- a-SiO2/a-HfO2 (oxide layer: 75% Na + 25% Ga): ML-DFT (r2SCAN) (remark: a learned potential made the glass; this method failed a lab check; the HfO2 is largely crystalline) threshold voltage shift ΔVth -1.21 V
- Ni–P metallic glass (86 at.% Ni and 14 at.% P): ML-DFT (r2SCAN) (remark: a learned potential made the glass) energy of formation ΔEf -0.1 eV atom⁻¹
- Fm-3m Al(110) on P-421m AgYTe2(100): ML-r²SCAN+rVV10 with HSE06 band edges (remark: this method failed a lab check) n-type SBH 0.8 eV
- triclinic C30H28Ni2Br6O10 (space group P-1, no. 2): ML-hybrid DFT (HSE06) predicted electronic band gap 3.3 eV